formula  space group  case  method  remark  result
antifluorite FeLi5O4  -  Li_Fe–Fe_Li double antisite, charge: 0  ML-DFT-r2SCAN  -  energy to exchange two nearby atoms 1.4 eV
PtIr4Nb5(101) surface  P4/mmm, No. 123  -  ML-DFT-r2SCAN  -  adsorption energy of CO by r2SCAN -2.5 eV
Rh6SrSb3P  P-6m2, No. 187  -  ML-DFT-r2SCAN  -  plasma frequency 3.1 eV
CaSn0.75Zr0.25O3–BaTi0.75Hf0.25O3 heterointerface, strained to KTaO3 (001)  -  -  an ML model of a dielectric-dependent hybrid + SOC  this method failed a lab check  hole barrier from the first layer into the second -0.8 eV
Th5Ni2Cu5  C2/m  -  ML-DFT-r2SCAN  -  plasma frequency 2.9 eV
Co3Sn13Ge4Sb19  P-1  -  ML-r2SCAN+rVV10  -  shear modulus 35 GPa
chromium  Im-3m, No. 229  Mo at infinite dilution  ML-DFT-r2SCAN  -  heat of solution from its element 0.6 eV
TaPd2 on Si(001), with segregated Hf  -  -  ML-r2SCAN with HSE06 band edges  this method failed a lab check  electron barrier 0.5 eV